# A fitted model's guesses for possibly hypothetical materials (not calculations)

Task: estimate the ML-r2SCAN meta-GGA result for amorphous SiO2/HfO2 with an oxide layer of 75% Pa and 25% Mg (remark: a learned potential made the glass; this method failed a lab check; the HfO2 is largely crystalline).
Answer: threshold shift -0.195 V

Q: What does ML-DFT (PBEsol) give for Be2AlGe3Pd6 (P4/mmm)?
A: The shear modulus is 34.8 GPa.